formula	method	remark	Young's modulus E [GPa]
amorphous Pb89C11 oxide	ML-r2SCAN+rVV10	a learned potential made the glass	29.6
a-Si0.68W0.32O2.15N0.113	ML-r2SCAN+rVV10	a learned potential made the glass	54
amorphous 47Ga2O3-23.9In2O3-15.4ZnO-13.7SnO2 (mol%)	ML-r2SCAN+rVV10	a learned potential made the glass	114
amorphous La54Mn32Pb14 oxide	ML-r2SCAN+rVV10	a learned potential made the glass	59